Compound  Space group  System  Method  Remark  Result
Si0.78125Ge0.21875/Si0.96875Sn0.03125 on GaAs(001)  -  -  ML-HSE06 + spin-orbit coupling  this method failed a lab check  ΔEc (Si0.96875Sn0.03125 relative to Si0.78125Ge0.21875) -0.09 eV
MnH2O2  C2/m  -  ML-HSE06  -  estimated E_gap 3.64 eV
Zr23RuN12  Pmm2  (100) surface  ML-r2SCAN  -  work function φ 3.41 eV
amorphous zirconium hafnium lanthanum oxynitride (Zr0.54Hf0.32La0.14O1.219N0.474)  -  -  ML-r2SCAN+rVV10  a learned potential made the glass  ΔE_form -3.11 eV atom⁻¹
Ca2Si (001) on a ZnP2 (001) substrate  -  -  ML-r2SCAN+rVV10 with HSE06 band edges  -  ΔEv (Ca2Si relative to ZnP2) 1.23 eV
monolayer arsenene on Ag(100)  -  -  ML-r2SCAN+rVV10 with HSE06 band edges  this method failed a lab check  n-type barrier height 0.55 eV
Rb3La2YO6  C2/m  -  ML-PBE0  -  static dielectric constant 18.7
Na3AlTe3  Cmce  -  ML-r2SCAN+rVV10  -  electron effective mass 0.56 m0
La5Ge5Si2  Cmcm  -  ML-r2SCAN  -  bulk modulus B0 70 GPa
Rb2SrYbAs2  P-4m2  -  ML-HSE06 with spin-orbit coupling where it matters, averaged at 300 K, over all directions  -  HSE06 mean hole effective mass mh* 31.3 m0
SrMg (100)/As2Se3 (010) Schottky contact  -  -  ML-r2SCAN+rVV10 with HSE06 band edges  this method failed a lab check  n-type barrier height 1.02 eV
FeCo (110) deposited on CaSe (100), lattice match 2  -  -  ML-r2SCAN+rVV10  this method failed a lab check  work of separation per unit area 1.10 J/m²
Hf5ScV4Fe2  P-3m1  (01-12) surface  ML-r2SCAN  -  work function φ 3.66 eV
amorphous Si70B17P13 oxide  -  -  ML-r2SCAN+rVV10  a learned potential made the glass  mass density (ρ) 2.20 g/cc
Nb (110) deposited on Li2SiO3 (100)  -  -  ML-r2SCAN+rVV10 with HSE06 band edges  -  n-type barrier height 2.08 eV
Ba2MgCu2  P4/mbm  -  ML-r2SCAN  -  Drude plasma energy ħΩ_p 3.01 eV